Values estimated by a neural network for possibly hypothetical materials (not calculations):

With ML-r²SCAN+rVV10 shifted to the HSE06 gap, we obtain for NpCd2Au2F14 [P-1, No. 2] a birefringence in the long-wavelength limit of 0.182.
With ML-r²SCAN shifted to the HSE06 gap, we obtain for CsRbAlF5 [Cmcm, No. 63] a birefringence in the long-wavelength limit of 0.0044.